Surrogate-model predictions

crystal; functional; remark; work of separation [J/m²]
cubic PaIr3(100) on tetragonal HfO2(001); estimated r2SCAN+rVV10; this method failed a lab check: work of separation; 1.84
cubic Cu3Au(111) on trigonal CaMg2N2(0001); estimated r2SCAN+rVV10; this method failed a lab check: work of separation; 1.38
tetragonal MnIr(110) on cubic Li2Te(111); estimated r2SCAN+rVV10; this method failed a lab check: work of separation; 1.23
Pnma TiSi(210) on I41/amd Mo2N(101); estimated r2SCAN+rVV10; -; 3.88
V(110)/Ta2Si(101) (CuAl2 type) interface; estimated r2SCAN+rVV10; this method has passed no lab check, and failed one on pairs that react; 4.92
cubic NaH(100) on orthorhombic RuAl2(001); estimated r2SCAN+rVV10; -; 1.03
Cr(110) on ScPO4(100) (zircon structure); estimated r2SCAN+rVV10; this method failed a lab check: a work of adhesion's change between two substrates; 0.94
hexagonal YCo5(10-10) on cubic YRh2(100); estimated r2SCAN+rVV10; -; 3.73
orthorhombic PtGe(011) on hexagonal Cr2AlC(0001); estimated r2SCAN+rVV10; -; 3.24
I4/mcm SrS2(112) on Cmcm Sr3Sn2O7(100); estimated r2SCAN+rVV10; -; 0.77
monoclinic CuAl(11-2) on cubic Cr3Si(110); estimated r2SCAN+rVV10; -; 4.77
orthorhombic BaCu2Se2(100) on trigonal Li2CeP2(0001); estimated r2SCAN+rVV10; -; 1.19
monoclinic MoO2(10-1) on orthorhombic Hf3AlN(001); estimated r2SCAN+rVV10; -; 2.8
tetragonal WSi2(001) on cubic TiPtSn(110); estimated r2SCAN+rVV10; this method failed a lab check: work of separation; 2.97
hexagonal LaGa2(10-12) on cubic NdHg(100); estimated r2SCAN+rVV10; -; 2.32
hexagonal Zn(10-10) on tetragonal TiAl3(101); estimated r2SCAN+rVV10; -; 2.59